# Approximate values from a learned model for real and hypothetical materials

When triclinic Ba<sub>8</sub>CaO<sub>24</sub>Sr<sub>3</sub>W<sub>4</sub> [P-1, No. 2] is calculated with ML-DFT-HSE06, the estimated smallest direct band-gap energy E<sub>g</sub>,dir is 4.4 eV.